Estimated by a model fitted to DFT

alpha-alumina in R-3c, As_{Al}–K_{Al} center; ML-estimated hybrid DFT (HSE06); E_bind for As_{Al}•• + K_{Al}× -> (As_{Al}–K_{Al})•• (energy cost of separating the pair): 0.96 eV
CuAu-I ordered InGaAs2 in P-4m2, Sn on In's site next to Ta on Ga's site, an ordered alloy; ML-estimated hybrid DFT (HSE06); E_bind for Sn_{In}• + Ta_{Ga}•• -> (Sn_{In}–Ta_{Ga})••• (energy cost of separating the pair): -0.53 eV
β-gallium oxide, Ag_{Ga}–Li_{Ga} center; surrogate hybrid DFT (HSE06); E_bind for Ag_{Ga}× + Li_{Ga}× -> (Ag_{Ga}–Li_{Ga})× (energy cost of separating the pair): 1.35 eV
monoclinic HfO2 in P21/c, Si on Hf's site next to interstitial vanadium (V, which isn't a vacancy); ML-predicted hybrid DFT (HSE06); E_bind for Si_{Hf}′′ + vanadium_{i}′ -> (Si_{Hf}–vanadium_{i})′′′ (energy cost of separating the pair): 1.01 eV